Estimates, from a fitted model

# ML-estimated elastic constant C11 [GPa]; ML-estimated thermal conductivity [W/(cm K)]
Cu0.85Pd0.15 190 2.25
WAu2 320 0.329
Cu8Ge 190 0.85
MgAl 80 1.24
In0.63Sc0.37P 100 0.068
Fm-3m Ba0.9Lu0.1 16 0.0309
CoCu 210 1.06
TiAg8 140 0.389